Task: estimate the ML-HSE06 result for C10H14I2Ir (P-1).
Answer: predicted band gap with spin-orbit coupling 2.35 eV

Task: estimate the ML-HSE06 result for Be2ZnAg2Te3S4 (P-1, No. 2).
Answer: predicted band gap with spin-orbit coupling 0.76 eV